None of the values below was calculated or measured; each is a machine-learned estimate of what the named method would yield. Some random noise has been added.

In this work, the impurity-modified work of separation for an overlayer of Rh (001) on PtCoO2 (01-12) with B impurities at 8.1e14 cm⁻² at the buried interface (remark: this method has passed no lab check, and failed one on pairs that react) at the ML-predicted r²SCAN+rVV10 level is 2.9 J/m².
For the F_i defect where Ti meets Si (001) (remark: an idealized interface), the ML-predicted r²SCAN segregation energy (energy change on moving the dopant from inside the semiconductor to its most stable interface site) is -2.4 eV.
For a system consisting of the complex formed by P incorporated on the Al sublattice and a Ta interstitial defect (P_Al–Ta_i) in θ-Al2O3, the ML-predicted HSE binding energy (positive if they attract) (between neutral defects) is 4.8 eV.
The short answer is that the ML-predicted r²SCAN segregation energy (best interface site versus semiconductor bulk, negative values favour pile-up) for an interface between CuTe and Si (110) containing Al at a site normally held by Si (remark: an idealized interface) is -1.7 eV.
If ML-predicted r²SCAN is used for Ni (001) in contact with PdCoO2 (01-12) across an interface containing 0.45 ML of C (remark: not checked against measurements), the resulting relaxed separation work is 1.2 J/m².
Density functional theory with ML-predicted r²SCAN puts the relaxed adhesion energy (work per area to split the interface, minimized over which surface keeps the impurity) for B-terminated TaB2 (0001) coated with In (101), with Mn at 9.4 atoms per nm² at the boundary (remark: not checked against measurements) at about 2.3 J/m².
Applied to interstitial H next to interstitial Zr in diamond cubic Si (Fd-3m), ML-predicted HSE gives the binding energy of the complex (energy released on pairing) for neutral defects as about 1.42 eV.
Evaluating the pairing energy (positive = bound) for neutral pair from neutral constituents for a Hf–Al defect pair (Hf$_{\mathrm{i}}$–Al$_{\mathrm{i}}$) in germanium (Ge) with ML-predicted HSE gives 1.5 eV.
The ML-predicted HSE number for the binding energy (positive if they attract) (between neutral defects) of the complex formed by a Bi dopant on an O site and Ru at an interstitial site in cassiterite (SnO2) is 1.0 eV.
The ML-predicted r²SCAN prediction for the work of separation of β-gallia-structured Ga2O3 (100) covered first with a sheet density of 1.1e15 Cl atoms per cm² and then with Sn (100) (remark: not checked against measurements) is 0.0 J/m².
